Estimates, from a fitted model

For each compound: ML-estimated high-frequency dielectric constant; ML-estimated shear modulus [GPa]; ML-estimated zero-frequency dielectric constant; ML-estimated linear thermal expansion coefficient [10⁻⁶/K]
SmGaP₂ | 12 44 21 10.0
K₂NiPdPtF₁₀ | 2.4 20 5.0 19.4
nickel bromate | 3.5 21 5.9 28.9
Si₇SbO₁₂ | 2.7 35 5.5 6.3
ScFe2O5 | 5.6 72 21 9.4
Yb3AsTe3 | 11 24 18 13.9
fluorine (space group #166) | 2.3 3.6 3.0 43.4
Zn₂SiH₄O₆ | 2.5 24 6.6 9.7
MgCu₃Ti₄O₁₂ | 6.2 100 110 9.4
As2H8MoS4 | 4.7 7.7 7.3 23.4
AgGaBi2Se5 | 11 16 34 12.4
CaCu3Zr0.2Ti3.8O12 | 6.4 110 130 9.8
Nd₃Al₅Sb₂O₁₇ | 3.5 90 15 7.3
CaIn₂FeSe₅ | 7.5 17 15 12.1
germanium carbide | 7.3 160 10 3.4
Pb₁.₈₃Be₀.₂₁Nb₁.₇₉O₆.₃₉ (space group #227) | 5.7 40 80 7.7
HgBi₂O₄ | 5.4 20 21 13.9
Cr₂BaS₄ | 7.1 34 12 11.1
sulfur tetrachloride | 3.7 4.2 4.8 38.0
Er2NiS5 | 9 40 18 13.0
Na2CdSiO4 | 2.7 30 7.6 11.8
B₀.₈₆C₀.₁₄N | 3.6 90 5.8 6.2
BaLaAlO4 (space group I4/mmm) | 3.9 65 20 10.9
Eu₀.₉₉Tb₀.₀₁S | 5.9 37 13 14.6